To the reader: each result here is what a machine-learned model estimates the named functional would give, not a calculation or measurement. Some random noise has been added.

Our ML-predicted DFT-HSE06 estimate of the binding energy (positive if they attract) (between neutral defects) for the (Mn$_{Si}$ + H$_{Si}$) complex in zinc-blende Si$_{0.5}$Ge$_{0.5}$ (an ordered alloy) is about 1.1 eV.
The ML-predicted DFT-HSE06 binding energy (neutral pair from neutral constituents, positive = bound) for a substitutional Ca atom next to a substitutional Cl atom in diamond-cubic Ge (Fd3̄m, #227) is 3.3 eV.
With the ML-predicted DFT-HSE06 functional, the binding energy (positive if they attract) (between neutral defects) for a Pt interstitial defect adjacent to a Ta-for-Ge substitution in zincblende Si0.5Ge0.5 (F-43m, ordered alloy phase) works out to 2.8 eV.
The predicted cumulative binding energy for a vacancy with one S and one B on neighbouring lattice sites in α-Ge (remark: all defects neutral), using ML-predicted DFT-HSE06, is about 2.2 eV.
For a system consisting of a complex of zirconium substituting for germanium and selenium substituting for germanium in zincblende GeSi (chemically ordered alloy), the ML-predicted DFT-HSE06 Eb (energy released on pairing) for neutral pair from neutral constituents is 1.34 eV.
System: an O–Bi defect pair (Oᵢ–Bi_{Ge}) in zinc-blende Si₀.₅Ge₀.₅ (an ordered alloy); functional: ML-predicted DFT-HSE06; binding energy of the complex for neutral defects (positive if bound): about 0.3 eV.
If you need the pair binding energy for neutral pair from neutral constituents (energy cost of separating the pair) for Cd on Si's site next to interstitial Fe in zinc-blende SiGe (F-43m, an ordered alloy), ML-predicted DFT-HSE06 gives 1.32 eV.
The ML-predicted DFT-HSE06 prediction for the binding energy (positive if they attract) (between neutral defects) of a nearest-neighbor H_Ge–N_Ge pair in α-germanium is 1.6 eV.
We consider diamond-cubic germanium containing interstitial B attached to the vacancy-centred S3V cluster (remark: all defects neutral), for which the ML-predicted DFT-HSE06 interstitial trapping energy is 1.7 eV.
The pairing energy (neutral defects, positive = bound) obtained with ML-predicted DFT-HSE06 for the complex formed by substitutional Ta on the Ge site and substitutional Br on the Ge site (Ta$_\text{Ge}$–Br$_\text{Ge}$) in zinc blende Si$_{0.5}$Ge$_{0.5}$ (compositionally ordered alloy) is 1.1 eV.
Applied to an extra Ni atom between lattice sites bound to a vacant site bordered by two Sb in substitutional positions in diamond-cubic Ge (Fd-3m, No. 227), ML-predicted DFT-HSE06 gives the capture energy (drop in energy on adding one neutral interstitial to the neutral cluster) as 2.37 eV.
